Pd(111)–Al2O3(01−12) (corundum structure) interface
functional: ML-r2SCAN+rVV10 with HSE06 band edges
electron barrier: 4.69 eV

TiAl(101)–Na2O(111) (antifluorite structure) interface
functional: ML-r2SCAN+rVV10 with HSE06 band edges
electron barrier: 2.38 eV

Pb(001)–Y2SiO5(−111) (X2 oxyorthosilicate structure) interface
functional: ML-r2SCAN+rVV10 with HSE06 band edges
electron barrier: 2.97 eV

Cr(110)–BaO-terminated BaTiO3(001) (cubic perovskite structure) interface
functional: ML-r2SCAN+rVV10 with HSE06 band edges
electron barrier: 0.37 eV